{"compound": "CoSi(110)/trigonal GeO₂(101̄1) stack", "method": "ML-r2SCAN+rVV10", "remark": "this method failed a lab check", "work of separation W_sep [J/m2]": 1.76}